Machine-learning estimates for possibly hypothetical materials (not calculations):

Compound  Symmetry  Functional  Average elastic wave velocity v_m [km s⁻¹]
La2Rh4TiBi3  P-4m2  ML-r2SCAN  1.73
LaY2Mg3Ir2Al  Amm2  ML-r2SCAN  2.44
LaRhSe₃  Pbcm, #57  ML-r²SCAN+rVV10  2.65
AgI₄InO₁₂  P-1, #2  ML-r²SCAN+rVV10  2.14
AsBrCo₂O₄  P2₁/m, #11  ML-r²SCAN+U  2.95
B₆CaO₁₈Sr₆Ti  R-3, #148  ML-r2SCAN  3.71
AuBa₂Ge  Cmcm, #63  ML-r2SCAN  1.60
B₄K₂O₇  P-1, #2  ML-r2SCAN  3.59
Y2AgInSe5  Cmc21  ML-r2SCAN  2.24
Al₅GaMg₆  Cmmm, #65  ML-r2SCAN  4.12
C₂Ca₂F₃O₆Y  Pbcn, #60  ML-r2SCAN  3.70
AuCoPd₂Rh  R-3m, #166  ML-r2SCAN  2.46
FeMn₂Pt₃  P4/mmm, #123  ML-r2SCAN  2.87
B₃IrN  Cmcm, #63  ML-r2SCAN  4.18
GeNaO₆Te  C2/c, #15  ML-r2SCAN  3.13
GeLa₂Zn₃  Fmmm, #69  ML-r2SCAN  2.70
AlMg₃Pd  Cmcm, #63  ML-r2SCAN  3.48
NNaO₃  P2₁3, #198  ML-r2SCAN  2.52
Au3VTe2S2  Cmm2  ML-r²SCAN+rVV10  1.58
Ir₂NPt  P4/mmm, #123  ML-r2SCAN  3.06
As₂Ca₂Mg  P4/n, #85  ML-r²SCAN+rVV10  3.37
Ga₄Pd₁₃TaTe₂V₆  C2/m, #12  ML-r2SCAN  2.45
Zr2Ge3Si  Pmma  ML-r2SCAN  3.93
Al₃CoTb₈  P6₃mc, #186  ML-r2SCAN  2.18